Surrogate-model predictions

Formula  Method  Ideal work of separation [J/m^2]
Pnna BiNbO4(100) on P63mc ZnO(11-20)  ML-predicted r²SCAN+rVV10  1.45